Formula	Theory	Remark	Density [g cm⁻³]
amorphous (SnO2)0.434(MgO)0.361(B2O3)0.12(La2O3)0.084	ML-r2SCAN+rVV10	a learned potential made the glass	5.11
amorphous (SiO2)0.63(P2O5)0.247(Al2O3)0.123	ML-r2SCAN+rVV10	a learned potential made the glass	2.34
amorphous Zr38Hf31La19Ti12 oxide	ML-r2SCAN+rVV10	a learned potential made the glass	6.69
amorphous (Ga2O3)0.29(ZnO)0.387(GeO2)0.323	ML-r2SCAN+rVV10	a learned potential made the glass	5.03
amorphous (B2O3)0.316(MgO)0.5(SiO2)0.184	ML-r2SCAN+rVV10	a learned potential made the glass	2.47
amorphous Si51Ta49 oxide	ML-r2SCAN+rVV10	a learned potential made the glass	4.86
amorphous (ZnO)0.48(SnO2)0.402(Ga2O3)0.117	ML-r2SCAN+rVV10	a learned potential made the glass	6.02
amorphous Na17Ag8Se46S29 (at.%)	ML-r2SCAN+rVV10	a learned potential made the glass	4.10
amorphous Co58Ni19B15Si8	ML-r²SCAN	a learned potential made the glass	8.12
amorphous Hf0.77B0.2Zr0.03O1.289N0.407	ML-r2SCAN+rVV10	a learned potential made the glass	8.55
amorphous (Ta2O5)0.55(La2O3)0.45	ML-r2SCAN+rVV10	a learned potential made the glass	7.29
amorphous Ge30As19Se51 (at.%)	ML-r2SCAN+rVV10	a learned potential made the glass	4.47
amorphous (B2O3)0.267(Bi2O3)0.26(SiO2)0.473	ML-r2SCAN+rVV10	a learned potential made the glass	4.95
amorphous As31Se43S26	ML-r2SCAN+rVV10	a learned potential made the glass	3.83
amorphous Si0.74Ta0.26O0.852N0.852	ML-r2SCAN+rVV10	a learned potential made the glass	4.65
amorphous As28Ge7Se65	ML-r2SCAN+rVV10	a learned potential made the glass	4.32